Calculated results with some random noise added

approximate HSE06 hybrid DFT gives V_O–Y_Al in corundum (aluminium oxide) (remark: a lower state of Y_Al–v_O(+3) may be missing) a (3+/2+) charge transition level above the VBM of -0.08 eV. approximate HSE06 hybrid DFT predicts that O_i–O_i in beta-trisilicon tetranitride in P63/m, #176 (remark: O_i–O_i can rearrange into a lower defect) has a (0/1-) charge transition level above the VBM of 1.78 eV. approximate HSE06 hybrid DFT predicts that V_O–V_Hf in o-hafnium dioxide in Pca21, #29 (remark: v_Hf–v_O(-4) may not be converged) has a (3-/4-) charge transition level above the VBM of 5.21 eV. approximate HSE06 hybrid DFT predicts that an O_i center in monoclinic zirconium oxide in P21/c, #14 has a (0/2-) charge transition level above the VBM of 2.16 eV.